These calculated values have been blurred a little, so none is exact.

The approximate HSE06 with spin–orbit coupling number for the segregation energy from the bulk of Ga-doped a-Ti0.33Si0.67/Si contact sample 4 (dopant on Si site 3, layer 1, coordination: 1 Ti + 3 Si) is about -0.9 eV.
With approximate r2SCAN, the upper bound on the migration barrier (in all three dimensions) for V_{C}-mediated O_{C} diffusion in 4H-silicon carbide (q = +2) is 5.05 eV.
When B in a void of the film (site 1, with 2 Ti and 1 Ge as neighbours) at a contact of amorphous Ti0.50(Si,Ge)0.50 on Si0.5Ge0.5, sample 2 is treated with approximate r2SCAN (VASP, relaxed), the shift of the electron barrier is about 0.3 eV.
The value we adopt for the approximate r2SCAN+rVV10 with HSE06 band edges hole barrier from the lower sheet into the upper of a vertical PtS2/ZrS2 heterostructure of monolayers (remark: this method failed a lab check: barrier for holes) is 0.09 eV.
Approximate r2SCAN+rVV10 unrelaxed work of separation for the In(001)/1L-PtSe2 contact: 1.25 J/m².
Going by approximate r2SCAN+rVV10 with HSE06 band edges, the valence offset (film less substrate) for InGaP2(112) [zincblende (110)] on a SrNb2O6(010) substrate should be about 3.0 eV.
The approximate r2SCAN+rVV10 with HSE06 band edges data give the conduction offset (film less substrate) for tetragonal PbTiO3(210) on a ZnGa2O4(100) substrate as about 0.62 eV.
Estimated lowest energy found relative to the nearest pair (charge 0, 4.87 Å apart) for a pair made of O-site F and O-site N in cubic yttrium oxide (approximate r2SCAN): 0.04 eV.
Here the binding energy (positive if they attract) (Si_B(0) + v_B(-1) → Si_B–v_B(-1)) for Si on B's site next to a vacancy of B in h-BN (P63/mmc) (remark: v_B can rearrange into a lower defect) is given by approximate PBE0 as 2.78 eV.
As for V_{Mo}-mediated Ag_{Mo} diffusion in bcc molybdenum, the solute-vacancy binding energy (positive if they attract) with approximate r2SCAN comes out at 0.49 eV.
Next is Al- or Ga-site Ge at the Al0.25Ga0.75As-on-GaAs(001) interface (incorporated dose: 1.56x10^14 at/cm2), where approximate r2SCAN puts the segregation energy (from the interior of GaAs) at 0.04 eV.
Density functional theory with approximate HSE06 puts the binding energy (positive if they attract) (between neutral defects) for a pair made of Si-site Al and Si-site B in 4H-silicon carbide at about 0.64 eV.
Turning to Ge on Si's site next to Ti on Si's site in β-Si3N4 (P63/m), the approximate HSE06 transition level above valence band (0/-1) amounts to about 3.33 eV.
We report the approximate HSE06 metastable transition level below conduction band (0/-1) for a pair made of Zr-site Hf and the O self-interstitial in monoclinic zirconia (#14) as 2.10 eV.
This section concerns a pair made of Al-site Hf and an O vacancy in rhombohedral lanthanum aluminate, whose transition level above valence band (+3/+2) in approximate r2SCAN is 1.63 eV.
For substitutional In on Ge or Si sites at the Si0.5Ge0.5/Si(001) interface (incorporated dose: 1.69x10^14 at/cm2) (remark: the alloy is an ordered stand-in), we find the approximate HSE06 segregation energy (from the interior of Si0.5Ge0.5) to be about 0.04 eV.
